# Predictions of a model fitted to DFT for materials that may not exist (not first-principles results)

We ran ML-r2SCAN+rVV10 on tetragonal Sr4As2Te [No. 122] and found that its predicted minimum direct band gap is 1.9 eV.